# Machine-learning estimates for known or invented materials (not calculations)

compound, space group, theory, √⟨v_F²⟩ [×10⁵ m/s]
CaFAl4Ge2, R-3m, ML-DFT-r2SCAN, 6.99